Estimates, from a fitted model

Table. ML-estimated static relative permittivity.
europium titanium niobium oxide EuTiNbO6 | 34
TiHoSbO6 | 19
samarium tungsten oxide Sm2W2O9 | 17
Mn7SiS12 | 14
orthorhombic ruthenium titanium oxide Ru3TiO8 (Pbcn) | 28
InCs3O12S3 | 6.6
AgBiCrSO8 | 21
RbMnH4Br3O2 | 6.3
CrMgGe2O6 | 9
bismuth yttrium vanadium oxide Bi0.47Y0.53VO4 | 24
tetragonal sodium calcium niobium oxide NaCaNbO4 (P4322) | 12
scandium iodide ScI3 | 7.4
beryllium magnesium oxide Be0.2Mg0.8O | 10
potassium cobalt nickel chloride K2CoNiCl6 | 6.3
Ta2NdBa2SbO11 | 24
Y0.43Tm0.57VO4 | 11
PHO2 | 4.5
calcium strontium manganese oxide Ca0.54Sr0.46MnO3 | 37
Al6GaC3N3 | 13
CsGdGeO4 | 11
Sr2SO3Cl2 | 7.9
ZnSrSiO4 | 9
LaZn2RbBr2O3 | 9
BaFePLiO5 | 11
calcium niobium zinc oxide Ca3Nb2ZnO9 | 35
holmium titanium oxide HoTiO3 | 15
barium indium cobalt oxide Ba5In6Co2O16 | 17
strontium calcium molybdenum oxide Sr4Ca3Mo7O28 | 10
Nb5Cs9CoBa3Se21 | 9
scandium indium bromide ScInBr6 | 7.9
SrTi0.1Zr0.9Ge3O9 | 10
YCsSb2O7 | 13